Estimates for ideal, clean interfaces

{"compound": "monoclinic Lu2WO6(101)/SiO2(110) [I-42d] stack", "method": "ML-r²SCAN+rVV10", "interface separation energy [J/m²]": 2.35}
{"compound": "monoclinic TaAs2(20-1)/hexagonal PrBr3(10-10) stack", "method": "ML-r²SCAN+rVV10", "remark": "this method failed a lab check: work of separation", "interface separation energy [J/m²]": 0.29}
{"compound": "trigonal PtSe2(0001)/orthorhombic Nb3B4(001) stack", "method": "ML-r²SCAN+rVV10", "interface separation energy [J/m²]": 2.12}
{"compound": "hexagonal Zr5Si3(10-10)/cubic Si(110) stack", "method": "ML-r²SCAN+rVV10", "remark": "this method failed a lab check: work of separation", "interface separation energy [J/m²]": 3.71}
{"compound": "cubic LaRh2(111)/cubic Si(110) stack", "method": "ML-r²SCAN+rVV10", "remark": "this method failed a lab check: work of separation", "interface separation energy [J/m²]": 2.94}
{"compound": "trigonal PtSe2(0001)/bcc Na(111) stack", "method": "ML-r²SCAN+rVV10", "interface separation energy [J/m²]": 1}
{"compound": "orthorhombic LaYO3(001)/SiC(110) [F-43m] stack", "method": "ML-r²SCAN+rVV10", "interface separation energy [J/m²]": 2.47}
{"compound": "cubic CdF2(111)/trigonal SnS2(0001) stack", "method": "ML-r²SCAN+rVV10", "interface separation energy [J/m²]": 0.33}
{"compound": "body-centered tetragonal In(110)/trigonal CaMg2As2(0001) stack", "method": "ML-r²SCAN+rVV10", "remark": "this method failed a lab check: work of separation", "interface separation energy [J/m²]": 0.68}
{"compound": "Pmmn CuTe(001) on C2/m NbTe2(20-1)", "method": "ML-r²SCAN+rVV10", "interface separation energy [J/m²]": 0.29}
{"compound": "Pcca BiGaO3(100) on I4/mmm Na4OI2(001)", "method": "ML-r²SCAN+rVV10", "interface separation energy [J/m²]": 0.38}
{"compound": "hexagonal PtSb(10-10)/hexagonal Ti2AlC(0001) stack", "method": "ML-r²SCAN+rVV10", "interface separation energy [J/m²]": 3.5}
{"compound": "cubic Fe(110)/orthorhombic LaOS(111) stack", "method": "ML-r²SCAN+rVV10", "remark": "this method failed a lab check: work of separation", "interface separation energy [J/m²]": 1.24}
{"compound": "rhombohedral As(0001)/cubic BaO(100) stack", "method": "ML-r²SCAN+rVV10", "remark": "this method failed a lab check: work of separation", "interface separation energy [J/m²]": 0.35}
{"compound": "R-3m PdCoO2(0001) on Fm-3m SnF3(111)", "method": "ML-r²SCAN+rVV10", "remark": "this method failed a lab check: work of separation", "interface separation energy [J/m²]": 1.62}
{"compound": "hexagonal TiSe(10-10)/L12 HfIr3(100) stack", "method": "ML-r²SCAN+rVV10", "interface separation energy [J/m²]": 3.7}